Predictions of a model fitted to DFT (not first-principles results).

Task: estimate the ML-r2SCAN+rVV10 shifted to the HSE06 gap result for TlGdSe4 [P4/nbm].
Answer: direct absorption onset at α = 1 μm⁻¹ 2.01 eV

Q: What does ML-r2SCAN+rVV10 shifted to the HSE06 gap give for triclinic Cs6Ge3TeSe6S2 [P-1]?
A: The direct absorption onset at α = 1 μm⁻¹ is 2.99 eV.